Rough figures, taken from calculations and perturbed at random.

The table lists the approximate HSE06 partitioning energy (bulk Al0.5Ga0.5As minus bulk GaAs) for O in place of As at the interface of Al0.5Ga0.5As on GaAs(001) (1.56×10¹⁴ per cm²) as about -0.96 eV.
In this work, the relative solute energy in bulk Si0.5Ge0.5 (solute in bulk Si taken as zero) for Li as an interstitial at the interface of Si0.5Ge0.5 on Si(001) (1.69×10¹⁴ per cm²) (remark: the alloy is an ordered stand-in) at the approximate HSE06 level is about -0.1 eV.
The short answer is that the approximate r2SCAN partitioning energy (bulk Al0.25Ga0.75As minus bulk GaAs) for the O-on-As substitutional defect at the interface of Al0.25Ga0.75As on (001)-oriented GaAs (1.56×10¹⁴ per cm²) is about -0.36 eV.
With approximate HSE06, the relative solute energy in bulk Si0.75Ge0.25 (solute in bulk Si taken as zero) for the Na interstitial at the interface between Si0.75Ge0.25 and the Si(001) substrate (1.69×10¹⁴ per cm²) (remark: the alloy is an ordered stand-in) is about -0.27 eV.
With exchange and correlation described by approximate HSE06, the relative solute energy in bulk Si0.5Ge0.5 (solute in bulk Ge taken as zero) for P substituting for Ge or Si at the interface between Si0.5Ge0.5 and the Ge(001) substrate (1.55×10¹⁴ per cm²) (remark: the alloy is an ordered stand-in) is about -0.33 eV.
Based on approximate r2SCAN, the partitioning energy (bulk AlN minus bulk GaN) for the Sc-on-Al or Sc-on-Ga substitutional defect at the interface of AlN on (0001) GaN (2.85×10¹⁴ per cm²) is estimated at -0.13 eV.
For Cl_i at the Ge/Si(111) heterointerface (1.95×10¹⁴ per cm²) (remark: another sort of site lies lower), the approximate r2SCAN partitioning energy (bulk Ge minus bulk Si) is -0.23 eV.
Density functional theory with approximate r2SCAN puts the relative solute energy in bulk Si0.5Ge0.5 (solute in bulk Si taken as zero) for Tl in place of Ge or Si at the interface of Si0.5Ge0.5 on Si(111) (1.95×10¹⁴ per cm²) (remark: the alloy is an ordered stand-in) at about -0.19 eV.
The approximate HSE06 partitioning energy (bulk In0.5Ga0.5P minus bulk GaAs) for the Sc-on-Ga or Sc-on-In substitutional defect at the interface of In0.5Ga0.5P on (001) GaAs (1.56×10¹⁴ per cm²) is about -0.5 eV.
Applied to the Mn-on-Al or Mn-on-Ga substitutional defect at the interface of Al0.25Ga0.75N on (0001) GaN (2.85×10¹⁴ per cm²), approximate r2SCAN gives the partitioning energy (bulk Al0.25Ga0.75N minus bulk GaN) as about 0.04 eV.
Property: relative solute energy in bulk Si0.5Ge0.5 (solute in bulk Si taken as zero); system: O as an interstitial at the interface of Si0.5Ge0.5 on Si(001) (1.69×10¹⁴ per cm²) (remark: the alloy is an ordered stand-in); approximate HSE06 value: about -0.11 eV.
Property: partitioning energy (bulk Al0.25Ga0.75As minus bulk GaAs); system: interstitial F at the Al0.25Ga0.75As/GaAs(001) interface (1.56×10¹⁴ per cm²); approximate r2SCAN value: -0.72 eV.
The approximate HSE06 prediction for the partitioning energy (bulk Si minus bulk Si0.75Ge0.25) of Sb in place of Ge or Si at the interface of Si on Si0.75Ge0.25(001) (1.66×10¹⁴ per cm²) (remark: the alloy is an ordered stand-in) is about 0.01 eV.
The relative solute energy in bulk Si0.5Ge0.5 (solute in bulk Si taken as zero) that approximate r2SCAN assigns to Te replacing Ge or Si at the interface between Si0.5Ge0.5 and the Si(001) substrate (1.69×10¹⁴ per cm²) (remark: the alloy is an ordered stand-in) is about 0.05 eV.
For the Be-on-Al or Be-on-Ga substitutional defect at the interface of AlN on (0001) GaN (2.85×10¹⁴ per cm²), approximate r2SCAN gives the partitioning energy (bulk AlN minus bulk GaN) as about 0.47 eV.
Property: partitioning energy (bulk In0.5Al0.5P minus bulk In0.5Ga0.5P); system: Sb in place of P at the interface of In0.5Al0.5P on In0.5Ga0.5P(001) (1.55×10¹⁴ per cm²); approximate HSE06 value: 0.0 eV.
Next is the Mg-on-Al or Mg-on-In substitutional defect at the interface of In0.5Al0.5As on (001) InP (1.43×10¹⁴ per cm²), where approximate r2SCAN puts the partitioning energy (bulk In0.5Al0.5As minus bulk InP) at about -0.04 eV.
The approximate HSE06 partitioning energy (bulk In0.5Al0.5As minus bulk In0.5Ga0.5As) for Cd substituting for Al, Ga or In at the In0.5Al0.5As/In0.5Ga0.5As(001) interface (1.44×10¹⁴ per cm²) is about 0.1 eV.
